A fitted model's guesses for real and hypothetical materials (not simulated directly):

## PdAs2(100)/HfSiO4(110) interface
ML-r2SCAN+rVV10 results
remark: this method failed a lab check
work of separation: 0.5 J/m²

## Pca21 CoAsS(100) on P-6m2 InSe(0001)
ML-r2SCAN+rVV10 results
remark: this method failed a lab check
work of separation: 0.3 J/m²

## V5Si3(110)/SnO2(101) interface
ML-r2SCAN+rVV10 results
remark: this method failed a lab check
work of separation: 4.3 J/m²

## Pm-3m K3OI(110) on F-43m AlSb(110)
ML-r2SCAN+rVV10 results
remark: this method failed a lab check
work of separation: 0.3 J/m²

## Sc4C3(100)/body-centered cubic W(100) interface, lattice match 3
ML-r2SCAN+rVV10 results
remark: this method failed a lab check
work of separation: 4.5 J/m²

## TaON(100)/Na2O(110) interface
ML-r2SCAN+rVV10 results
remark: this method failed a lab check
work of separation: 1.4 J/m²

## R32 Ni3Se2(10-11) on Fm-3m Al(100)
ML-r2SCAN+rVV10 results
remark: this method failed a lab check
work of separation: 1.7 J/m²

## CoGe(001)/CaO(100) interface, lattice match 2
ML-r2SCAN+rVV10 results
remark: this method failed a lab check
work of separation: 1.2 J/m²

## TbMg(100)/In4Sn3O12(001) interface
ML-r2SCAN+rVV10 results
remark: this method failed a lab check
work of separation: 4.9 J/m²

## Fm-3m TaC(100) on Pnma TiSi(110)
ML-r2SCAN+rVV10 results
remark: this method failed a lab check
work of separation: 2.1 J/m²

## tetragonal YSi2(001)/Sc5Si3(0001) interface
ML-r2SCAN+rVV10 results
remark: this method failed a lab check
work of separation: 2.5 J/m²

## Be2C(111)/SrZrN2(10-14) interface
ML-r2SCAN+rVV10 results
remark: this method failed a lab check
work of separation: 1.3 J/m²